Surrogate-model predictions

At the surrogate r2SCAN+rVV10 level, rhombohedral RbNdS2(10-14) covered by Co2Si-type Ni2Ge(001) (remark: this method failed a lab check: work of separation) shows an interfacial work of separation of 1.19 J/m².
According to surrogate r2SCAN+rVV10, D8m W5Si3(100) covered by monoclinic Ta2Se3(10-1) has an interfacial work of separation of 1.39 J/m².